compound & symmetry & case & theory & remark & result \\
\hline
niobium metal & P6$_3$/mmc & dilute Sc impurity & ML-r2SCAN & - & E$_{sol}$ relative to the pure solute element 0.36 eV \\
Mn$_4$Pb$_9$S$_{12}$Ta$_2$ & I-42m & - & ML-r2SCAN & - & estimated energy band gap 0.03 eV \\
SiO$_2$-SnO$_2$-ZrO$_2$-TiO$_2$ glass (molar ratio 37:35:24:4) & - & - & ML-r2SCAN & a learned potential made the glass & static relative permittivity ε$_r$ 11.0 \\
V2Pd4Au9 & I4/mmm & - & ML-PBEsol & - & intrinsic resistivity at 300 K 29.3 μΩ·cm \\